Surrogate-model predictions

{"formula": "Fm-3m lead selenide (110)/R-3m potassium lanthanum sulfide (10-14)", "xc": "surrogate r²SCAN+rVV10", "work per unit area to separate the interface into two free surfaces [J/m²]": 0.5}
{"formula": "P6/mmm BaAg5(0001)/Pm-3m SrMg(100)", "xc": "surrogate r²SCAN+rVV10", "work per unit area to separate the interface into two free surfaces [J/m²]": 1.8}
{"formula": "P63/m Ti3Se4(10-10)/Fm-3m lanthanum(111)", "xc": "surrogate r²SCAN+rVV10", "work per unit area to separate the interface into two free surfaces [J/m²]": 2}
{"formula": "Cmcm ZrSi(010) on I4/mmm TiAl3(001)", "xc": "surrogate r²SCAN+rVV10", "work per unit area to separate the interface into two free surfaces [J/m²]": 4.1}
{"formula": "Pm-3m VRh3(110)/Pnma distrontium silicide (100)", "xc": "surrogate r²SCAN+rVV10", "remark": "this method failed a lab check: work of separation", "work per unit area to separate the interface into two free surfaces [J/m²]": 2.8}
{"formula": "P-6m2 tungsten mononitride (0001)/I4/mcm Ta5Ge3(101)", "xc": "surrogate r²SCAN+rVV10", "work per unit area to separate the interface into two free surfaces [J/m²]": 5.7}
{"formula": "I41/amd yttrium disilicide (001)/P-43m copper niobium sulfide (100)", "xc": "surrogate r²SCAN+rVV10", "remark": "this method failed a lab check: work of separation", "work per unit area to separate the interface into two free surfaces [J/m²]": 1.1}
{"formula": "F-43m aluminum phosphide (110)/P-421m barium tritelluride (100)", "xc": "surrogate r²SCAN+rVV10", "work per unit area to separate the interface into two free surfaces [J/m²]": 0.4}
{"formula": "R-3m arsenic(0001)/P63/mmc chromium aluminum carbide (0001)", "xc": "surrogate r²SCAN+rVV10", "work per unit area to separate the interface into two free surfaces [J/m²]": 2.3}
{"formula": "P213 CoSi(100) on R-3 Y6WO12(01-12)", "xc": "surrogate r²SCAN+rVV10", "remark": "this method failed a lab check: work of separation", "work per unit area to separate the interface into two free surfaces [J/m²]": 1.2}
{"formula": "TiAl(101) on NbB(111) (CrB structure)", "xc": "surrogate r²SCAN+rVV10", "remark": "this method has passed no lab check, and failed one on pairs that react", "reversible work per unit area to separate the interface into two free surfaces [J/m²]": 4}
{"formula": "diniobium carbide (0001) with a lanthanum(001) overlayer", "xc": "surrogate r²SCAN+rVV10", "remark": "this method has passed no lab check, and failed one on pairs that react", "reversible work per unit area to separate the interface into two free surfaces [J/m²]": 2.9}
{"formula": "Fd-3m LaRu2(111)/P63/mmc tungsten diboride (0001)", "xc": "surrogate r²SCAN+rVV10", "work per unit area to separate the interface into two free surfaces [J/m²]": 4.2}
{"formula": "Fm-3m calcium(111)/Pm-3m Ni3Ge(111)", "xc": "surrogate r²SCAN+rVV10", "work per unit area to separate the interface into two free surfaces [J/m²]": 2.6}
{"formula": "Pm-3m YMg(111) on P4/nmm CaHBr(001)", "xc": "surrogate r²SCAN+rVV10", "remark": "this method failed a lab check: work of separation", "work per unit area to separate the interface into two free surfaces [J/m²]": 0.4}
{"formula": "P-421c Pd4Se(001) on P-3m1 BaMg2P2(0001)", "xc": "surrogate r²SCAN+rVV10", "remark": "this method failed a lab check: work of separation", "work per unit area to separate the interface into two free surfaces [J/m²]": 2.6}